Output of a DFT surrogate for real and hypothetical materials (not simulated directly).

ML-r²SCAN+SOC predicts that BaSrCuO$_{3}$ in C2/m has a SOC-induced valence-band spin splitting of 0.00 meV.

ML-r²SCAN+SOC gives magnesium scandium sulfide in Pnma a SOC-induced valence-band spin splitting of 0.00 meV.

ML-r²SCAN+SOC predicts that Te$_{14}$H$_{18}$MgO$_{6}$ in P2$_{1}$/c has a SOC-induced valence-band spin splitting of 0.00 meV.

ML-r²SCAN+SOC predicts that Rb$_{2}$SrI$_{2}$Cl$_{2}$ in Cc has a SOC-induced valence-band spin splitting of 0.43 meV.

ML-r²SCAN+SOC gives Na2Li2TiS4 in I-42m a SOC-induced valence-band spin splitting of 0.02 meV.

ML-r²SCAN+SOC predicts that Sr$_{2}$Ca$_{2}$Bi$_{2}$O in R3 has a SOC-induced valence-band spin splitting of 0.02 meV.

ML-r²SCAN+SOC predicts that Cd(OH)Cl in P212121 has a SOC-induced valence-band spin splitting of 1.85 meV.

ML-r²SCAN+SOC gives Ca$_{3}$Cu$_{2}$TiSn$_{2}$As$_{6}$O$_{20}$ in P-3c1 a SOC-induced valence-band spin splitting of 0.00 meV.

ML-r²SCAN+SOC predicts that K$_{4}$CdV$_{5}$O$_{15}$Br in P4 has a SOC-induced valence-band spin splitting of 0.01 meV.

ML-r²SCAN+SOC gives Sr$_{2}$TiSiN$_{4}$ in Pca2$_{1}$ a SOC-induced valence-band spin splitting of 0.03 meV.

ML-r²SCAN+SOC gives Cs2LiAsBr6 in Fm-3m a SOC-induced valence-band spin splitting of 0.00 meV.

ML-r²SCAN+SOC predicts that K$_{2}$IrGaBr$_{4}$ in Cm has a SOC-induced valence-band spin splitting of 18.22 meV.

ML-r²SCAN+SOC gives Ba$_{2}$(AsF$_{6}$)(HF$_{2}$)F$_{2}$ in P-1 a SOC-induced valence-band spin splitting of 0.00 meV.

ML-r²SCAN+SOC predicts that BaY$_{2}$Ge$_{3}$O$_{10}$ in P2$_{1}$/m has a SOC-induced valence-band spin splitting of 0.00 meV.

ML-r²SCAN+SOC gives Y$_{2}$SnF$_{8}$ in C2/m a SOC-induced valence-band spin splitting of 0.00 meV.

ML-r²SCAN+SOC gives Ga$_{4}$H$_{5}$C$_{3}$N$_{15}$F$_{6}$ in P1 a SOC-induced valence-band spin splitting of 0.06 meV.